Properties predicted by machine learning

| Compound | Symmetry | System | Functional | Frequency below which heat is carried (90%) [cm-1] |
|---|---|---|---|---|
| NiScAlO$_{4}$ | Imma | absolute temperature 300 K | ML-r²SCAN | 221 |